Predictions of a model fitted to DFT for possibly hypothetical materials (not first-principles results)

Ti5NiTe4 in P4/mmm
functional: ML-DFT (r2SCAN)
cohesive energy of the solid: 4.33 eV/atom

Ru$_{2}$PtAs in R$\bar{3}$, #148
functional: ML-DFT (r2SCAN)
cohesive energy of the solid: 5.36 eV/atom

BaLaNiCu in Amm2, #38
functional: ML-DFT (r2SCAN)
cohesive energy of the solid: 3.66 eV/atom

MgZn2S3 in R-3m
functional: ML-r²SCAN+rVV10
cohesive energy of the solid: 3.51 eV/atom

SrNi$_{3}$ in P6$_{3}$/mmc, #194
functional: ML-DFT (r2SCAN)
cohesive energy of the solid: 3.93 eV/atom

C3F5N2LiO4S in P21/c
functional: ML-r²SCAN+rVV10
cohesive energy of the solid: 4.57 eV/atom

LiAg2GeTe3 in P21/c
functional: ML-r²SCAN+rVV10
cohesive energy of the solid: 3.05 eV/atom

Rh2AsP in Pmmn
functional: ML-DFT (r2SCAN)
cohesive energy of the solid: 4.84 eV/atom

ThZr5Ni2 in Amm2
functional: ML-DFT (r2SCAN)
cohesive energy of the solid: 5.61 eV/atom

Cs2NaAlCl6 in Fm-3m
functional: ML-r²SCAN+rVV10
cohesive energy of the solid: 3.62 eV/atom

La$_{2}$Ag$_{4}$Zn$_{3}$Al in P$\bar{4}$m2, #115
functional: ML-DFT (r2SCAN)
cohesive energy of the solid: 2.98 eV/atom

Ti$_{5}$Pt$_{2}$Sb in I4/mcm, #140
functional: ML-DFT (r2SCAN)
cohesive energy of the solid: 5.44 eV/atom

ThReAl$_{2}$ in P$\bar{4}$, #81
functional: ML-DFT (r2SCAN)
cohesive energy of the solid: 5.60 eV/atom

Mn$_{20}$Sn$_{59}$ in I$\bar{4}$, #82
functional: ML-DFT (r2SCAN)
cohesive energy of the solid: 3.20 eV/atom

BY$_{2}$O$_{2}$ in R$\bar{3}$m, #166
functional: ML-DFT (r2SCAN)
cohesive energy of the solid: 6.61 eV/atom

VCoC in P4$_{2}$/mmc, #131
functional: ML-DFT (r2SCAN)
cohesive energy of the solid: 5.85 eV/atom

BaSr8CaMo4O21 in Pccn
functional: ML-DFT (r2SCAN)
cohesive energy of the solid: 5.70 eV/atom

ordered Ta$_{0.75}$Nb$_{0.25}$Se$_{2}$ in Imm2, #44
functional: ML-r²SCAN+rVV10
cohesive energy of the solid: 5.40 eV/atom

BiNb$_{3}$O$_{9}$ in Pnma, #62
functional: ML-r²SCAN+rVV10
cohesive energy of the solid: 6.41 eV/atom

C$_{4}$H$_{14}$WY$_{2}$In$_{4}$ in P$\bar{1}$, #2
functional: ML-r²SCAN+rVV10
cohesive energy of the solid: 3.83 eV/atom

Rh2WO6 in Pnma
functional: ML-DFT (r2SCAN)
cohesive energy of the solid: 5.50 eV/atom

TlPbAsSe4 in Pna21
functional: ML-r²SCAN+rVV10
cohesive energy of the solid: 3.12 eV/atom

InZr$_{5}$S$_{8}$ in C2/m, #12
functional: ML-DFT (r2SCAN)
cohesive energy of the solid: 5.53 eV/atom

AlBi2P2Pd3Ru in Pmm2, #25
functional: ML-r²SCAN+rVV10
cohesive energy of the solid: 4.31 eV/atom